Within ML-r2SCAN meta-GGA, PdAu4Pt2 [I4/mmm, No. 139] is found to have a Drude plasma frequency calculated with r2SCAN of 6.23 eV.
GaFeMn14 [Amm2, No. 38] was studied in ML-r2SCAN meta-GGA, where its plasma frequency equals 2.70 eV.
Ag3Ir2 [Immm, No. 71] was studied in ML-r2SCAN meta-GGA, where its plasma frequency equals 5.57 eV.
Within ML-r2SCAN meta-GGA, Cu3Na2 [Cmcm, No. 63] is found to have a plasma frequency of 5.44 eV.
Within ML-r2SCAN meta-GGA, Cu3CoV4 [Pmm2, No. 25] is found to have a plasma frequency of 2.70 eV.
AlHfPt2 [P63/mmc, No. 194] was studied in ML-r2SCAN meta-GGA, where its plasma frequency equals 4.39 eV.
GeIr4Te7 [R3, No. 146] was studied in ML-r2SCAN meta-GGA, where its plasma frequency equals 1.72 eV.
Within ML-r2SCAN meta-GGA, Np4LaN6 [Cmcm, No. 63] is found to have a plasma frequency of 1.33 eV.
WIrMn2 [Immm, No. 71] was studied in ML-r2SCAN meta-GGA, where its plasma frequency equals 4.02 eV.
Al2Ir5Ca [Immm, No. 71] was studied in ML-r2SCAN meta-GGA, where its plasma frequency equals 4.08 eV.
Within ML-r2SCAN meta-GGA, V3WIr4 [Cmmm] is found to have a plasma frequency of 5.08 eV.
Within ML-r2SCAN meta-GGA, CoPrSi [P4/nmm, No. 129] is found to have a plasma frequency of 2.45 eV.
Within ML-r2SCAN meta-GGA, Cr5Sc12C15 [P-62m, No. 189] is found to have a plasma frequency of 1.60 eV.
Pt14MnFe [P4/mmm, No. 123] was studied in ML-r2SCAN meta-GGA, where its plasma frequency equals 5.40 eV.
Sn4AgZn3La2 [P-4m2, No. 115] was studied in ML-r2SCAN meta-GGA, where its plasma frequency equals 3.97 eV.
Within ML-r2SCAN meta-GGA, Rh2Bi4NiNbHf8 [I4/mcm, No. 140] is found to have a plasma frequency of 2.22 eV.